Estimated by a model fitted to DFT

At the estimated r2SCAN+rVV10 level, bcc W(111) covered by tetragonal Hf5Te4(110) shows an ideal work of separation of 2.15 J/m2.
At the estimated r2SCAN+rVV10 level, anti-ThCr2Si2-type La2BiO2(103) covered by B2 TiTc(100) shows an ideal work of separation of 2.09 J/m2.